## O6Os2Ti (space group Pnnm, No. 58)
ML-r²SCAN+U results
shear modulus of elasticity: 105 GPa